Output of a DFT surrogate.

rhombohedral LaBi2FeO6 (space group #166) was studied in ML-r2SCAN+U, where its shear modulus equals 29.3 GPa.